Estimated by a model fitted to DFT

formula  theory  ideal work of separation (W_sep) [J/m²]
I222 Ag2BaSnSe4(001) on Pm-3m CsBr(110)  ML-predicted r2SCAN+rVV10  0.24
Nb5Te4(100) (I4/m) deposited on Ti3Ge(110) (I-4)  ML-predicted r2SCAN+rVV10  1.3